ML-r2SCAN gives ordered K0.25Na0.75MgF3 (space group No. 204) a r2SCAN gap without the coupling of 7.91 eV. ML-r2SCAN+rVV10 predicts that Sr4Po3F2 (space group No. 12) has a Debye temperature of 186 K. ML-r2SCAN gives Bi2Ge3Te6 (space group No. 8) a r2SCAN gap without the coupling of 0.45 eV. ML-r2SCAN predicts that La4CoB (space group No. 124) has a permittivity at 633 nm (ε1) of -7.7. ML-r2SCAN gives Ca2ZrRh4Sb3 (space group No. 115) a unscreened plasma energy of free electrons of 2.55 eV. ML-r2SCAN gives ordered LaCu2In0.5Al1.5 (space group No. 115) a Poisson ratio of 0.323. ML-r2SCAN gives Hf2SnZn (space group No. 63) a rms Fermi velocity of 3.94 ×10⁵ m/s. ML-r2SCAN+SOC gives Rb4BaU3O12 (space group No. 229) a conduction spin splitting of 0.0 meV. ML-r2SCAN gives ZrCo2As2 (space group No. 164) a lowest plasma frequency of 2.53 eV. ML-r2SCAN+U+rVV10 shifted to the HSE06 gap predicts that VCl3 (space group No. 12) has a refractive index at long wavelengths of 1.96. ML-r2SCAN gives Ba2Au3SiSn4 (space group No. 115) a mean interband ε2 from 800 to 2500 nm of 33.9. ML-r2SCAN predicts that Ta6MnV3Fe8Rh27 (space group C222) has a rms Fermi velocity of 2.94 ×10⁵ m/s.